Machine-learning estimates, not calculations

Q: What does ML-predicted r²SCAN+rVV10 give for cubic RbCl(100)/trigonal Rb2PtC2(10-10)?
A: The interface separation energy is 0.18 J m⁻².

Task: estimate the ML-predicted r²SCAN+rVV10 result for orthorhombic NiGe(001)/cubic KBr(100) (remark: this method failed a lab check: work of separation).
Answer: interface separation energy 0.33 J m⁻²

Q: What does ML-predicted r²SCAN+rVV10 give for Au(001) deposited on Sc-terminated ScB2(0001) (remark: this method has passed no lab check, and failed one on pairs that react)?
A: The work of interfacial separation per unit area is 3.88 J m⁻².

Q: What does ML-predicted r²SCAN+rVV10 give for cubic ZrRh3(110)/SnSe(010) (Cmcm) (remark: this method failed a lab check: work of separation)?
A: The interface separation energy is 2.45 J m⁻².

Task: estimate the ML-predicted r²SCAN+rVV10 result for In(101) deposited on PdCoO2(01−11) (remark: this method has passed no lab check, and failed one on pairs that react).
Answer: work of interfacial separation per unit area 2.02 J m⁻²

Q: What does ML-predicted r²SCAN+rVV10 give for orthorhombic HfSi(001)/tetragonal SrGa4(101)?
A: The interface separation energy is 1.99 J m⁻².

Task: estimate the ML-predicted r²SCAN+rVV10 result for SnSe(100) (Pnma)/tetragonal NiF2(100).
Answer: interface separation energy 0.39 J m⁻²

Task: estimate the ML-predicted r²SCAN+rVV10 result for Cmcm ZrSi(010) on P-3m1 Li2CeP2(0001) (remark: this method failed a lab check: work of separation).
Answer: interface separation energy 0.69 J m⁻²